Values estimated by a neural network for real and hypothetical materials (not simulated directly):

We ran ML-r2SCAN+rVV10 on Si₂₆.₂Y₇.₆Al₂.₅O₅₅.₃N₈.₃ glass (remark: a learned potential made the glass) and found that its average bond length is 1.86 Å.
We ran ML-r2SCAN+rVV10 on Ge₀.₂₁₁C₀.₇₈₉:H glass (24 at.% H, mass density 2.087 g cm⁻³) (remark: a learned potential made the glass) and found that its average bond length is 1.69 Å.